{"formula": "brownmillerite Sr2ScGaO5", "case": "sodium atom occupying a gallium lattice site (Na_Ga), in the growth limit that most favours this defect", "xc": "ML-r2SCAN with HSE06 band edges", "remark": "further charges may be stable", "defect formation energy at mid-gap [eV]": 0.6}